Machine-learning estimates, not calculations

{"compound": "SrGa4(101) with a SrRuO3(010) overlayer", "method": "ML-estimated r²SCAN+rVV10", "work of interfacial separation [J/m2]": 2.4}
{"compound": "Co2MnSn(111) with a PtSe2(0001) overlayer", "method": "ML-estimated r²SCAN+rVV10", "work of interfacial separation [J/m2]": 1.9}